Machine-learning estimates for real and hypothetical materials (not first-principles results):

La(111) coating on orthorhombic perovskite-type SrHfO3(001) by ML-r2SCAN+rVV10 (remark: this method failed a lab check) => interfacial cleavage energy 1.54 J m⁻²
CuPd(110) coating on B-terminated rhombohedral MoB2-type MoB2(0001) by ML-r2SCAN+rVV10 (remark: this method failed a lab check) => interfacial cleavage energy 3.56 J m⁻²
β-(AlxGa1−x)2O3 (x = 0.125)–β-Al0.75In0.5Ga0.75O3 heterointerface grown on β-Ga2O3(−201) by an ML model of a dielectric-dependent hybrid+SOC (remark: this method failed a lab check) => band offset VBM(β-Al0.25Ga1.75O3) − VBM(β-Al0.75In0.5Ga0.75O3) -0.32 eV
Co3Au on amorphous SiO2 by ML-DFT-r2SCAN (remark: a learned potential made the glass; this method failed a lab check) => Φ_m,eff 4.42 eV
U2SiGeO2 (space group I4/m, tetragonal) by ML-DFT-r2SCAN => E_f -2.00 eV per atom
bilayer CrOCl by ML-r2SCAN+rVV10 (remark: this method failed a lab check) => reversible work of separation per unit interface area 0.238 J m⁻²
monolayer PtSe2 on AuAl2(111) by ML-r2SCAN+rVV10 with HSE06 band edges (remark: this method failed a lab check) => φ_Bn 0.88 eV
Ca2CuAl(100) surface (space group Fm-3m, cubic) by ML-r2SCAN+rVV10 => surface energy per unit area 0.82 J m⁻²
Li4HfSnO6 (space group Pbca) by ML-DFT-r2SCAN => hole mass 3.5 mₑ
Na2AgAs (space group Cmcm, orthorhombic), point defect v_As by ML-r2SCAN+rVV10 with HSE06 band edges (remark: further charges may be stable) => acceptor ionization energy (0/−) 1.36 eV
SrPb3O4(10-10) surface (space group P-62c, hexagonal), from the bulk band edges by ML-DFT-r2SCAN => ionisation energy 5.14 eV
Y2TlN (space group Cmcm), (101) surface by ML-DFT-r2SCAN => work function Φ 3.18 eV
Si-B-Te-O glass (cation ratio Si:B:Te = 46:29:25) by ML-DFT-r2SCAN (remark: a learned potential made the glass) => static relative permittivity ε_r 6.49
monoclinic MgMoO4(010) grown on tetragonal Ca2ZnN2(001) by ML-r2SCAN+rVV10 with HSE06 band edges => band offset VBM(MgMoO4) − VBM(Ca2ZnN2) -4.00 eV
La3SiTe2(114) surface (space group Immm, orthorhombic) by ML-RPBE => adsorption energy of CO calculated with the RPBE functional -0.90 eV
Lu3Si5/4H-SiC(0001) interface by ML-r2SCAN with HSE06 band edges (remark: this method failed a lab check) => φ_Bn 1.28 eV